# Predictions of a model fitted to DFT for known or invented materials (not simulated directly)

With ML-r2SCANh, we obtain for K7NaNb8S16F16 [P1] a static dielectric constant of 8.6.